Surrogate-model predictions

With ML-predicted r2SCAN+rVV10, we obtain for the TiAl3-type NbGa3(112)/rhombohedral CaCN2(01-12) interface (remark: this method failed a lab check: work of separation) a W_sep of 0.85 J/m^2. With ML-predicted r2SCAN+rVV10, we obtain for Ba(110) bonded to RuSi(110) (remark: this method has passed no lab check, and failed one on pairs that react) a W_sep of 1.89 J/m^2. Calculations on Pt(111) on Pd2Si(10−11) (Fe2P structure) with ML-predicted r2SCAN+rVV10 (remark: this method has passed no lab check, and failed one on pairs that react) yield a W_sep of 3.36 J/m^2. With ML-predicted r2SCAN+rVV10, we obtain for P63/mmc InSe(0001) on Pbcn MgTe2O5(010) a W_sep of 0.25 J/m^2.